Neural-network predictions for possibly hypothetical materials.

ML-HSE06 + SOC gives In₀.₇₅Ga₀.₂₅As/In₀.₁₂₅Al₀.₈₇₅As (substrate: InP(001)) (remark: this method failed a lab check) a VBO (first layer − the second layer) of 0.41 eV. ML-HSE06 + SOC predicts that In₀.₈₁₂₅Ga₀.₁₈₇₅As₀.₈₇₅Sb₀.₁₂₅/InAs (substrate: InAs(001)) (remark: this method failed a lab check) has a VBO (first layer − the second layer) of 0.14 eV. ML-HSE06 + SOC gives GaAs₀.₆₂₅Sb₀.₃₇₅/In₀.₂₅Al₀.₇₅As (substrate: InP(001)) (remark: this method failed a lab check) a VBO (first layer − the second layer) of 0.70 eV. ML-HSE06 + SOC gives In₀.₃₇₅Ga₀.₆₂₅As₀.₇₅P₀.₂₅/Al₀.₆₈₇₅Ga₀.₃₁₂₅As (substrate: GaAs(001)) (remark: this method failed a lab check) a VBO (first layer − the second layer) of 0.40 eV. ML-HSE06 + SOC predicts that In₀.₇₅Ga₀.₂₅As/Al₀.₃₇₅Ga₀.₆₂₅As (substrate: InP(001)) (remark: this method failed a lab check) has a VBO (first layer − the second layer) of 0.10 eV. ML-HSE06 + SOC gives In₀.₁₈₇₅Al₀.₀₆₂₅Ga₀.₇₅As/AlAs₀.₃₁₂₅P₀.₅Sb₀.₁₈₇₅ (substrate: GaAs(001)) (remark: this method failed a lab check) a VBO (first layer − the second layer) of 0.43 eV. ML-HSE06 + SOC gives In₀.₈₁₂₅Ga₀.₁₈₇₅As₀.₆₈₇₅P₀.₃₁₂₅/Al₀.₁₂₅Ga₀.₈₇₅As₀.₈₁₂₅P₀.₁₈₇₅ (substrate: In₀.₂₅Al₀.₇₅As(001)) (remark: this method failed a lab check) a VBO (first layer − the second layer) of 0.05 eV. ML-HSE06 + SOC predicts that In0.375Al0.625P/In0.0625Al0.5625Ga0.375As0.875P0.125 on GaAs(001) (remark: this method failed a lab check) has a VBO (first layer − the second layer) of -0.47 eV.